* ZnCoScO$_4$ in Imma: ML-r²SCAN+U c-axis hole mass m$_h$,c 3.6 m_0
* Rb4BaTl3Pb4F17 in Pba2: ML-r2SCAN c-axis hole mass m$_h$,c 1.39 m_0
* Sr3Ga3TaGe2O14 in P321: ML-r2SCAN c-axis hole mass m$_h$,c 2.89 m_0
* RaCr(VO$_4$)$_2$ in P$\bar{3}$: ML-r²SCAN+U c-axis hole mass m$_h$,c 8.8 m_0
* SrMnF$_6$ in R$\bar{3}$: ML-r²SCAN+U c-axis hole mass m$_h$,c 8.8 m_0
* MgZn$_8$Cd$_7$S$_{16}$ in P3: ML-r²SCAN+rVV10 c-axis hole mass m$_h$,c 1.45 m_0
* Li6Tm2Cd3Ge3S15 in P-1: ML-r2SCAN c-axis hole mass m$_h$,c 1.79 m_0
* K$_2$MoGeN$_4$ in I$\bar{4}$: ML-r2SCAN c-axis hole mass m$_h$,c 2.16 m_0
* Li$_2$CuAs in Cmcm: ML-r²SCAN+rVV10 c-axis hole mass m$_h$,c 0.40 m_0
* SiBPN$_4$ in P2$_1$/m: ML-r2SCAN c-axis hole mass m$_h$,c 1.53 m_0
* Ca$_2$HfS$_4$ in Cmmm: ML-r2SCAN c-axis hole mass m$_h$,c 0.57 m_0
* RbBeInCl4 in P21: ML-r²SCAN+rVV10 c-axis hole mass m$_h$,c 3.6 m_0
* Mg$_3$Ga$_3$TaZr$_2$O$_{14}$ in P321: ML-r2SCAN c-axis hole mass m$_h$,c 3.4 m_0
* CsZnScF$_6$ in Imma: ML-r2SCAN c-axis hole mass m$_h$,c 7.0 m_0
* NaRhF6 in R-3: ML-r2SCAN c-axis hole mass m$_h$,c 21.5 m_0
* HfPN$_3$ in Amm2: ML-r2SCAN c-axis hole mass m$_h$,c 1.21 m_0